# Output of a DFT surrogate for real and hypothetical materials (not simulated directly)

Al2GeO4(OH)2 (space group P312), (11-20) surface
functional: ML-r2SCAN+rVV10
E_vac − E_VBM: 7.28 eV